HfNb4Ge4 (P63/mmc, #194) / ML-DFT (r2SCAN) / density of states at the Fermi energy 0.386 per eV per atom